Estimates, from a fitted model

Columns: ML-estimated heat of formation [eV/atom]; ML-estimated highest phonon frequency [cm-1]
Br₄Te, -0.39, 226
H₃Tl, 0.32, 1855
YSb2, -0.9, 175
GdO₄ (Cmmm), -2.0, 1057
Cl₂F, -0.40, 662
FeH₆Na₃, -0.25, 1602
Eu₅Mg₃, -0.16, 157
La₃Pd₂Pt₄Zn₂, -0.9, 200
AuI₃, -0.06, 183
CuH6SeO7, -1.0, 3195
V₀.₉₇Bi₀.₂Sb₁.₈, -0.16, 260
Au₃Sn₄, -0.15, 154
BaO₆SSr₂ (I4/m), -2.8, 1006
AgAs₃, 0.03, 269
MnGaCu2SnAu, -0.14, 227
BiSn, -0.06, 105
Nd2MnS5, -1.9, 370
PCl5, -0.75, 608
Ni₁₇Sn₄, -0.17, 267
Fe₀.₈₄V₀.₁₆O₂, -1.7, 808
Hg₂S, -0.14, 290
Cu₃Rh₂, 0.02, 249
Nb₂PdSe₅, -0.8, 287
FeBr₀.₀₄₅₅N₀.₈₆₄₅, -0.21, 681
AgTa, 0.16, 176
KCoF4 (P-6), -2.5, 577
ErO₃Y, -3.9, 625
Ag₃SbSe₃ (R3c), -0.18, 218
EuAl₀.₄Ga₃.₆ (I4/mmm), -0.47, 262
ZrI4, -1.0, 234
LaFe₀.₇₉Ni₀.₂₁O₃, -2.8, 667
AlSe₉V₃, -0.74, 414